Task: estimate the ML-r2SCAN result for an isolated Ir solute atom in hexagonal Zr (P6/mmm, No. 191).
Answer: solution energy relative to the elemental solute -0.76 eV

Task: estimate the ML-DD-RSH-CAM result for a vacant tantalum site (Va$_{Ta}$) in triclinic Cs$_{16}$Ta$_3$Ti$_{12}$NbO$_{48}$ (P-1, No. 2) (remark: further charges may be stable).
Answer: (-/0) level relative to the valence band maximum 3.02 eV

Q: What does ML-r2SCAN give for the PdRu/Al$_2$O$_3$ interface (remark: a learned potential made the glass; this method failed a lab check)?
A: The WF_eff is 4.74 eV.

Q: What does ML-r2SCAN give for the (102) surface of LaCaSbO (P4/nmm)?
A: The valence band maximum below the vacuum level is 3.07 eV.

Task: estimate the ML-r²SCAN with HSE06 band edges result for the O-terminated diamond(100)–Ta$_5$Si$_3$ interface (remark: this method failed a lab check).
Answer: barrier height Φ$_{Bn}$ 3.26 eV

Q: What does ML-r²SCAN+rVV10 give for monoclinic Yb$_3$Si$_7$B$_2$As$_8$ (P2$_1$/c, No. 14)?
A: The mean linear CTE at 300 K is 8.7 ×10⁻⁶ K⁻¹.

Task: estimate the ML-r²SCAN+rVV10 with HSE06 band edges result for 1L α-In$_2$Se$_3$ (octahedral In down) in contact with Sb(0001) (remark: this method failed a lab check).
Answer: barrier height Φ$_{Bn}$ -0.39 eV

Q: What does an ML model of the study of adsorption in HSE06 (starting from r²SCAN+rVV10's structures) give for a (311)-oriented cubic RhIr$_2$ surface (Fd-3m, No. 227)?
A: The H$_2$O adsorption energy (HSE06) is -0.58 eV.